Formula & Symmetry & Case & Theory & Remark & Result \\
\hline
orthorhombic tantalum aluminum boride TaAlB & No. 69 & (100) face & ML-r²SCAN & - & E_vac − E_F 4.46 eV \\
amorphous Sr61As31Y8 oxynitride with 22% N & - & - & an ML model of a learned potential & - & ρ 4.37 g cm⁻³ \\
Ti with Tl in solid solution (800 K) & - & - & ML-r²SCAN & - & Gibbs energy of GB segregation -0.33 eV \\
amorphous Co71Si24Ti5 & - & - & ML-r²SCAN & a learned potential made the glass & energy of formation -0.16 eV/atom \\
cubic gold mercury antimonide Au₄HgSb₁₂ & No. 204 & (110) face & ML-r²SCAN & - & E_surf 0.38 J/m^2 \\
amorphous Bi73Ga19Ta5La3 oxide & - & - & ML-r2SCAN+rVV10 & a learned potential made the glass & energy of formation -1.60 eV/atom \\
monoclinic calcium lanthanum silver telluride CaLaAgTe₃ & No. 11 & calcium on the silver site (Ca_Ag), at the defect's most favorable μ limit & ML-r2SCAN+rVV10 with HSE06 band edges & further charges may be stable & E_form (E_F at midgap) 1.88 eV \\
monoclinic Ca₆Te₃O₂S & No. 12 & calculated at 300 K & ML-r2SCAN+rVV10 & - & isotopically pure κ_ph 2.81 W/m-K \\
ZrMo6S8 & R-3 & - & ML-r2SCAN+rVV10 & - & bulk elastic modulus 106 GPa \\
amorphous P13Te69Se18 & - & - & ML-r2SCAN with HSE06's shift & a learned potential made the glass; this method failed a lab check & estimated Tauc gap 0.57 eV \\
monoclinic strontium lanthanum vanadium oxide SrLaV₂O₆ & No. 3 & - & ML-r2SCAN+U & - & enthalpy of formation -3.12 eV/atom \\
orthorhombic strontium germanide Sr₂Ge & No. 62 & - & ML-r²SCAN & - & r2SCAN-BTE orientationally averaged lattice thermal conductivity at 300 K in the isotopically pure limit 1.18 W/m-K \\
I23 Bi12SiO20(100) on Cm AlGa3N4(010) [wurtzite (11-20)] & - & - & ML-r2SCAN+rVV10 & this method failed a lab check & ideal work of separation 1.56 J/m^2 \\
monoclinic Zn₂TeS & No. 8 & tellurium on the zinc site (Te_Zn) & ML-DD-RSH-CAM & further charges may be stable & ε(0/-) − E_v 1.58 eV \\
HgCd2Te3 & Cmc21 & Li on Hg's site & ML-DD-RSH-CAM & further charges may be stable & ε(0/-) − E_v 0.01 eV \\
4H-SiC with a Ge₀.₈Al₀.₂O₁.₉ overlayer & - & - & ML-r2SCAN with hybrid band edges & a learned potential made the glass; this method failed a lab check & conduction band discontinuity (insulator relative to the semiconductor) 0.13 eV \\
NaTl-type LiGa(100)/monoclinic Ga₂Se₃(010) & - & - & ML-r2SCAN+rVV10 & this method failed a lab check & ideal work of separation 1.05 J/m^2 \\
tetragonal holmium silver sulfide HoAgS₂ & No. 109 & - & ML-r²SCAN & 4f levels left out & estimated band-gap energy 1.27 eV \\
amorphous As27In12S61 & - & - & ML-r2SCAN with HSE06's shift & a learned potential made the glass; this method failed a lab check & estimated Tauc gap 2.03 eV \\
orthorhombic C₈H₁₀Li₄O₁₃ & No. 20 & - & ML-r2SCAN+rVV10 & - & average electron effective mass 5.9 m_0 \\
tetragonal Sc-Ru-Ir compound Sc₄RuIr & No. 123 & - & ML-r²SCAN & - & estimated band-gap energy 0.00 eV \\
C13H22N2O & P-1 & - & ML-HSE & - & estimated band-gap energy 4.96 eV \\
monoclinic LiCdCaScO₄ & No. 7 & - & ML-r²SCAN & - & G 52 GPa \\
In₀.₁₈₇₅Ga₀.₈₁₂₅N/In₀.₂₅Ga₀.₇₅N on In₀.₀₆₂₅Ga₀.₉₃₇₅N(0001) & - & - & ML-HSE06 + spin-orbit coupling & this method failed a lab check & CBO (second layer − the first layer) -0.14 eV \\